Surrogate-model predictions

formula  method  remark  result
Pm-3n V3Si(100) on Fd-3m MgCu2(110)  surrogate r²SCAN+rVV10  -  work of separation (WoS) 3.27 J/m^2
P4/nmm AgLaOS(102) covered by P6/mmm NdGa2(10-11)  surrogate r²SCAN+rVV10  this method failed a lab check: work of separation  work of separation (WoS) 1.51 J/m^2
Fm-3m Pd(100) on Pnma P2O5(100)  surrogate r²SCAN+rVV10  this method failed a lab check: work of separation  work of separation (WoS) 0.37 J/m^2
I4/mmm Sr4P2O(001) covered by R-3 BaSnF6(01-12)  surrogate r²SCAN+rVV10  -  work of separation (WoS) 0.78 J/m^2
I-42d CaGeN2(110) covered by P2/c YTaO4(010)  surrogate r²SCAN+rVV10  -  work of separation (WoS) 1.47 J/m^2
P6_3/mmc Ta4AlC3(0001) covered by Fm-3m Co2MnGa(110)  surrogate r²SCAN+rVV10  -  work of separation (WoS) 4.79 J/m^2
Ir(111) on BeO(10−10) (wurtzite structure)  surrogate r²SCAN+rVV10  this method failed a lab check: a work of adhesion's change between two substrates  interfacial cleavage energy 0.79 J/m^2
Fm-3m Ni(100) on C2/m TaSb2(20-1)  surrogate r²SCAN+rVV10  -  work of separation (WoS) 2.9 J/m^2
P21/c MoO2(010) on Cmcm ScSi(010)  surrogate r²SCAN+rVV10  -  work of separation (WoS) 2.3 J/m^2
Pm-3m HoTl(111) covered by P-3m1 PtTe2(0001)  surrogate r²SCAN+rVV10  -  work of separation (WoS) 1.68 J/m^2
Pnma Ba3GeO(010) covered by P4_2/n Hf3Ge(100)  surrogate r²SCAN+rVV10  this method failed a lab check: work of separation  work of separation (WoS) 1.5 J/m^2
R-3 ZnSnF6(01-12) covered by Cmce CoGe2(201)  surrogate r²SCAN+rVV10  this method failed a lab check: work of separation  work of separation (WoS) 0.44 J/m^2